{"compound": "NaBa2ReO6", "space_group": "Fm-3m", "method": "ML-r²SCAN", "ρ [g/cm^3]": 6.82}
{"compound": "MgCrO2", "space_group": "Pmmn", "method": "ML-r2SCAN+U", "volume per atom [Å^3/atom]": 9.96}
{"compound": "Zr4Mn3Sb", "space_group": "Pmmm", "method": "ML-r²SCAN", "α_s (opaque sample) [%]": 43.2}
{"compound": "Ca10Mg5Sc2Se", "space_group": "Pm", "method": "ML-r²SCAN", "reflectivity at 550 nm [%]": 59.4}
{"compound": "HfNiSc", "space_group": "P4/mmm", "method": "ML-r²SCAN", "interband part of Im ε(ω) at a photon energy of 0.5 eV": 49}
{"compound": "Sr2IrGa3", "space_group": "R-3m", "method": "ML-r²SCAN", "spin polarization P of the electric current [%]": 6}
{"compound": "Tl7CuBiBCl16", "space_group": "R3", "system": "at 300 K", "method": "ML-r²SCAN", "lattice thermal diffusivity [mm²/s]": 0.280}
{"compound": "LiZn2InS4", "space_group": "Cmcm", "method": "ML-r²SCAN", "E_coh per atom [eV/atom]": 3.33}
{"compound": "AgFAl2Te4", "space_group": "I-42m", "method": "ML-r2SCAN+rVV10", "effective hole mass for density of states calculations [m_e]": 1.75}
{"compound": "KTl2InCl6", "space_group": "R-3", "method": "ML-r2SCAN+rVV10 shifted to the HSE06 gap", "index of refraction along c at a wavelength of 589 nm": 1.86}
{"compound": "NaPdAuO4", "space_group": "P-1", "method": "ML-r2SCAN with spin–orbit coupling", "r2SCAN-calculated gap including spin-orbit effects [eV]": 1.19}
{"compound": "Cs3PdCl7", "space_group": "P21/c", "method": "ML-r2SCAN+U+rVV10 shifted to the HSE06 gap", "refractive index at a wavelength of 589 nm": 2.14}